Calculated results with some random noise added

1. HfO2 in Pca21, Al on Hf's site next to Ta on Hf's site: approximate DFT-HSE06 (remark: some electrons of Al_Hf–Ta_Hf(-8) may be the host's own; Al_Hf–Ta_Hf(-8) may not be converged; some electrons of Ta_Hf(-5) may be the host's own; Ta_Hf(-5) may not be converged) association energy (Al_Hf^- + Ta_Hf^5- + 2 e⁻ → (Al_Hf–Ta_Hf)^8-, energy released on pairing) -0.12 eV